Machine-learning estimates, not calculations

| formula | theory | ideal work of separation (W_sep) [J m-2] |
|---|---|---|
| tetragonal Ta₂Si(101) deposited on fcc Ni(100) | estimated r²SCAN+rVV10 | 4.66 |